- I41/amd BaCu2O2(001) on Pnma Sb2Se3(100): ML-r2SCAN+rVV10 (remark: this method failed a lab check) work of separation W_sep 0.62 J/m^2
- C30Hf2Li28S4 (space group No. 2): ML-r2SCAN+rVV10 electron effective mass 0.91 m_e
- non-crystalline SnGaTe (atomic ratio Sn:Ga:Te = 18:8:74): ML-r2SCAN+rVV10 (remark: a learned potential made the glass) E-modulus 22.7 GPa
- non-crystalline GaNbSbSe (atomic ratio Ga:Nb:Sb:Se = 13:10:3:74): ML-r²SCAN (remark: a learned potential made the glass) static relative permittivity 13.7
- C12H12CdS2Hf6 (space group No. 2): ML-r2SCAN+rVV10 electron effective mass 2.44 m_e
- Cu2MgO4 (space group No. 141), (1 1 2) facet: an ML model of the study of adsorption in HSE06 (starting from r2SCAN's structures) adsorption energy E_ads of OH calculated with the HSE06 hybrid functional 0.96 eV
- In2PtRu (space group No. 164), (10-11) facet: ML-r²SCAN specific surface energy 1.27 J/m^2
- Au2NiSi2 (space group No. 14): ML-r2SCAN+rVV10 predicted band-gap energy 0.00 eV
- Ge2Pd8Te (space group No. 123), (1 0 1) facet: ML-r²SCAN specific surface energy 1.20 J/m^2
- Au2B5Co5Fe3Zn (space group No. 140): ML-r²SCAN elastic shear modulus 83 GPa
- CaMoO4 (112) covered by Au (111): ML-r2SCAN+rVV10 (remark: this method failed a lab check) work of separation W_sep 0.49 J/m^2
- hafnium(IV) nitride (space group No. 62): ML-HSE clamped-ion dielectric permittivity ε(∞) 8.1
- BiGaO3 (space group No. 167), (10-14) facet, from the bulk band edges: ML-r²SCAN VBM depth below vacuum 6.29 eV
- Cs2Li5Sb2 (space group No. 164): ML-r2SCAN+rVV10 heat of formation -0.57 eV/atom
- platinum (space group No. 225), dilute solid solution of nickel: ML-r²SCAN enthalpy of dissolution of the solute from its elemental form -0.39 eV
- Al2Ba3Bi4 (space group No. 15), Ba_i migration, ion charge: 3, path: the easiest: ML-HSE06 on a learned potential's paths E_m 0.60 eV
- FH3Hf4O16V4 (space group No. 12): ML-HSE clamped-ion dielectric permittivity ε(∞) 4.11
- YScPd (space group P-62m), Sc and Y on each other's sites, charge: 0: ML-r²SCAN energy required to interchange two atoms on nearby lattice sites 0.29 eV
- AsCa3Sb (space group No. 62): ML-r2SCAN+rVV10 heat of formation -1.29 eV/atom
- monolayer GaS/Ru (0001): ML-r2SCAN+rVV10 with HSE06 band edges (remark: this method failed a lab check) Schottky barrier to the conduction band 0.82 eV
- GaAs0.375P0.625/Al0.4375Ga0.5625As0.75Sb0.25 heterojunction, coherently strained to (001)-oriented Al0.125Ga0.875P: ML-HSE06+SOC (remark: this method failed a lab check) CBO (second layer relative to the first layer) -0.34 eV
- Ca2NiSe3 (space group No. 71), at 300 K: ML-r2SCAN+U isotopically pure κ_ph 3.8 W m⁻¹ K⁻¹
- Co6Cu5La8Si (space group No. 10): ML-GGA-PBEsol elastic shear modulus 20.9 GPa
- Ba2OS (space group No. 166), sulfur vacancy: ML-DD-RSH-CAM (remark: further charges may be stable) charge-state transition level (+/0) referenced to the VBM 3.74 eV
- ScW2 (space group Fd-3m): ML-PBEsol+SOC ρ(300 K) 25.6 μΩ cm
- TaZr/HfO2 interface: ML-r²SCAN (remark: a learned potential made the glass) W_sep (unrelaxed) 3.48 J/m^2
- non-crystalline Sr–Si–Al–O (20.7 at.% Sr, 14 at.% Si, 6.6 at.% Al and 58.7 at.% O): ML-r²SCAN (remark: a learned potential made the glass) predicted band gap E_g including band-tail states 4.10 eV
- As2Lu9O21P (space group No. 1): ML-r2SCAN+rVV10 predicted band-gap energy 3.72 eV
- Ca23Hf4MoO32 (space group No. 65): ML-HSE static dielectric constant ε_0 13.5
- Fm-3m LaS(100) on R3m GeTe(11-20): ML-r2SCAN+rVV10 (remark: this method failed a lab check) work of separation W_sep 1.18 J/m^2
- ZnYGaO4 (space group R3m), neutral O vacancy, O-rich: ML-r²SCAN defect formation energy 4.80 eV
- Co2Ge5Mn3 (space group No. 156): ML-r²SCAN heat of formation -0.08 eV/atom